{"formula": "CaSnO3/K0.5Ag0.5NbO3 on SrTiO3(001)", "xc": "an ML model of a dielectric-dependent hybrid with spin–orbit coupling", "remark": "this method failed a lab check", "conduction band offset E_c(K₀.₅Ag₀.₅NbO₃) − E_c(CaSnO₃) [eV]": -1.4}
{"formula": "Sr0.5Pb0.5HfO3/KNbO3 on Ca0.5Pb0.5Zr0.5Sn0.5O3(001)", "xc": "an ML model of a dielectric-dependent hybrid with spin–orbit coupling", "remark": "this method failed a lab check", "conduction band offset E_c(KNbO₃) − E_c(Sr₀.₅Pb₀.₅HfO₃) [eV]": -2.0}
{"formula": "SrHfₓTi₁₋ₓO₃ (x = 0.75)–BaHfₓSn₁₋ₓO₃ (x = 0.5) heterointerface on a (001) SrHf₀.₇₅Ti₀.₂₅O₃ substrate", "xc": "an ML model of a dielectric-dependent hybrid with spin–orbit coupling", "remark": "this method failed a lab check", "conduction band offset E_c(BaHf₀.₅Sn₀.₅O₃) − E_c(SrHf₀.₇₅Ti₀.₂₅O₃) [eV]": 1.7}
{"formula": "PbTiO₃–LaGaO₃ heterointerface on a (001) NaTaO₃ substrate", "xc": "an ML model of a dielectric-dependent hybrid with spin–orbit coupling", "remark": "this method failed a lab check", "conduction band offset E_c(LaGaO₃) − E_c(PbTiO₃) [eV]": 2.2}
{"formula": "β-Al0.25Ga1.75O3/β-In0.5Ga1.5O3 on β-Al0.75In0.25GaO3(010)", "xc": "an ML model of a dielectric-dependent hybrid with spin–orbit coupling", "remark": "this method failed a lab check", "conduction band offset E_c(β-In₀.₅Ga₁.₅O₃) − E_c(β-Al₀.₂₅Ga₁.₇₅O₃) [eV]": -0.7}
{"formula": "La₀.₅Y₀.₅Al₀.₇₅In₀.₂₅O₃–LaScO₃ heterointerface on a (001) YInO₃ substrate", "xc": "an ML model of a dielectric-dependent hybrid with spin–orbit coupling", "remark": "this method failed a lab check", "conduction band offset E_c(LaScO₃) − E_c(La₀.₅Y₀.₅Al₀.₇₅In₀.₂₅O₃) [eV]": -0.2}
{"formula": "β-(AlₓGa₁₋ₓ)₂O₃ (x = 0.375)–β-Al₁.₅In₀.₂₅Ga₀.₂₅O₃ heterointerface on a (010) β-In₀.₂₅Ga₁.₇₅O₃ substrate", "xc": "an ML model of a dielectric-dependent hybrid with spin–orbit coupling", "remark": "this method failed a lab check", "conduction band offset E_c(β-Al₁.₅In₀.₂₅Ga₀.₂₅O₃) − E_c(β-Al₀.₇₅Ga₁.₂₅O₃) [eV]": 0.2}
{"formula": "BaSnO3/SrSn0.5Ti0.5O3 on BiScO3(001)", "xc": "an ML model of a dielectric-dependent hybrid with spin–orbit coupling", "remark": "this method failed a lab check", "conduction band offset E_c(SrSn₀.₅Ti₀.₅O₃) − E_c(BaSnO₃) [eV]": 1.9}
{"formula": "β-(AlₓGa₁₋ₓ)₂O₃ (x = 0.375)–β-Al₀.₅In₀.₂₅Ga₁.₂₅O₃ heterointerface on a (2̄01) β-Al₀.₅In₀.₅GaO₃ substrate", "xc": "an ML model of a dielectric-dependent hybrid with spin–orbit coupling", "remark": "this method failed a lab check", "conduction band offset E_c(β-Al₀.₅In₀.₂₅Ga₁.₂₅O₃) − E_c(β-Al₀.₇₅Ga₁.₂₅O₃) [eV]": -0.2}
{"formula": "β-Al₀.₇₅In₀.₅Ga₀.₇₅O₃–β-AlInₓGa₁₋ₓO₃ (x = 0.5) heterointerface on a (2̄01) β-AlGaO₃ substrate", "xc": "an ML model of a dielectric-dependent hybrid with spin–orbit coupling", "remark": "this method failed a lab check", "conduction band offset E_c(β-AlIn₀.₅Ga₀.₅O₃) − E_c(β-Al₀.₇₅In₀.₅Ga₀.₇₅O₃) [eV]": 0.1}
{"formula": "β-AlₓIn₁₋ₓGaO₃ (x = 0.75)–β-AlGaO₃ heterointerface on a (001) β-In₀.₂₅Ga₁.₇₅O₃ substrate", "xc": "an ML model of a dielectric-dependent hybrid with spin–orbit coupling", "remark": "this method failed a lab check", "conduction band offset E_c(β-AlGaO₃) − E_c(β-Al₀.₇₅In₀.₂₅GaO₃) [eV]": 0.4}
{"formula": "La0.5Bi0.5Al0.25Sc0.75O3/LaScO3 on Ba0.5Sr0.5HfO3(001)", "xc": "an ML model of a dielectric-dependent hybrid with spin–orbit coupling", "remark": "this method failed a lab check", "conduction band offset E_c(LaScO₃) − E_c(La₀.₅Bi₀.₅Al₀.₂₅Sc₀.₇₅O₃) [eV]": 1.7}